ML estimates for possibly hypothetical materials.

- glassy Si0.66Ca0.34O0.71N0.63: ML-r2SCAN+rVV10 (remark: a learned potential made the glass) Young's modulus of elasticity 115 GPa
- glassy Se51Ti33Si16: ML-r2SCAN+rVV10 (remark: a learned potential made the glass) Young's modulus of elasticity 50.0 GPa
- amorphous Ni71Si18Ir11: ML-DFT (r2SCAN) (remark: a learned potential made the glass; the modulus is about 15% above a fully relaxed glass's) Young's modulus of elasticity 132 GPa
- glassy Ta2O5-ZrO2-Bi2O3 (molar ratio 50.4:42.5:7.1): ML-r2SCAN+rVV10 (remark: a learned potential made the glass) Young's modulus of elasticity 98 GPa